Estimates, from a fitted model

Columns: ML-estimated electron affinity EA [eV]; ML-estimated shear modulus [GPa]; ML-estimated melting temperature [K]; ML-estimated θ_D [K]; ML-estimated room-temperature thermal conductivity [W/(m K)]
KCo3Br6Cl | 3.86 7.3 740 150 1.00
ordered ZnAgS1.5Te1.5 | 4.05 15.3 880 190 0.72
CsK2As | 0.90 7.1 870 160 0.63
Bi3KS2Te3 | 4.03 16.4 920 160 0.62
Sn0.9956Te0.9S0.1 | 4.16 20.6 980 200 1.50
CsNa2P | 1.33 8.8 860 190 1.02
In2.085Se0.75S2.25 | 4.77 18.4 1200 220 1.53
TlCa0.99Tm0.01Br1.5I1.5 | 2.61 8.5 810 120 0.387
YbZn1.3Cd0.7Sb2 (ytterbium zinc cadmium antimonide) (P-3m1, trigonal) | 3.79 21.7 1100 190 1.74
BeH0.06I1.94 | 2.32 7.9 700 140 2.13
Y6PtSe8S3 | 4.35 29.8 1600 250 1.29
CdS6Hg3Br2C6N6 | 3.39 7.1 540 150 1.13
Na4Sn2O5 (sodium tin oxide) | 2.36 32.4 1100 380 3.03
Br3H5OSi2Sn | 2.76 5.4 380 160 1.11
CH6NRuCl3 | 3.69 7.2 460 230 1.32
Zn3RuS5 | 4.54 28.8 1400 300 2.60
RbBa2Br5 (rubidium barium bromide) | 1.10 10.1 990 160 0.65
Zn0.94Sn1.06N2 (zinc tin nitride) | 4.75 71 1600 450 31.3
Se0.51Te0.49 | 4.63 14.4 620 160 1.76
Br3CF5N2Sn | 4.08 5.1 350 140 1.00
Ag0.8Na0.2Cl (silver sodium chloride) | 3.70 7.7 690 160 0.447
Pb0.3Ba0.7F2 | 0.56 24.0 1400 250 1.34
CaCl4F16 | 3.99 5.8 250 180 1.12